Properties predicted by machine learning for possibly hypothetical materials (not calculations):

## Pt₃Sn(111)–YPO₄(100) interface
ML-r2SCAN+rVV10 with HSE06 band edges results
barrier height ΦBn: 4.2 eV

## NiSi₂/3C-SiC(100) Schottky contact
ML-DFT-r2SCAN results
interface energy: 1.6 J m-2

## GaAs/InₓGa₁₋ₓAs (x = 0.0625) interface (substrate: GaAs(110))
ML-HSE06 with spin–orbit coupling results
remark: this method failed a lab check
conduction band step from the first layer to the second layer: -0.1 eV

## Mg2AcVO6 in P21/c, (011) surface
ML-DFT-r2SCAN results
surface energy γ: 1.0 J m-2

## GeO2 in P3121, N on O's site
ML-DFT-HSE06 results
remark: further charges may be stable
(+1/0) defect level above the top of the valence band: 1.4 eV

## glassy (WO₃)₀.₄₄(SrO)₀.₃₃(TiO₂)₀.₁₆(HfO₂)₀.₀₇
ML-DFT-r2SCAN results
remark: a learned potential made the glass
zero-frequency dielectric constant: 12

## Pnma Pd3B(010) on F-43m AlP(111)A
ML-r2SCAN+rVV10 with HSE06 band edges results
remark: this method failed a lab check
barrier height ΦBn: 1.0 eV

## ordered Cd₀.₇₅Hg₀.₂₅C₄O₄ in P1̄
ML-DFT-HSE06 results
predicted Eg: 3.4 eV

## Tb₄InSe₃ in I4/mmm
ML-r2SCAN+rVV10 results
Drude plasma energy ħΩ_p: 3.4 eV

## Hf₂Ge₂NbN₇ in P4̄2₁m, (100) surface
ML-DFT-r2SCAN results
surface energy γ: 1.7 J m-2

## BaCa₂Ni₁₂AgBi₈ in P4/mmm
ML-DFT-r2SCAN results
bulk resistivity at room temperature: 51 uOhm cm

## Ag₂CdSnSe₄ in I4̄2m, neutral Ag monovacancy (V(Ag)), silver-rich environment
ML-r2SCAN+rVV10 results
E_f: 0.5 eV

## FeSbO₂Cl in P1, neutral Fe monovacancy (V(Fe)), iron-rich environment
ML-DFT-r2SCAN results
E_f: 2.0 eV

## tetragonal SnO(001) covered by cubic Nb₃Pt(100)
ML-r2SCAN+rVV10 with HSE06 band edges results
remark: this method failed a lab check
barrier height ΦBn: 0.0 eV

## Hf₉GaPt₃Se₂₀ in R3̄
ML-DFT-r2SCAN results
ΔEf: -1.3 eV atom⁻¹

## amorphous Sr56As44 oxide
ML-DFT-r2SCAN results
remark: a learned potential made the glass
per-atom formation energy: -2.6 eV atom⁻¹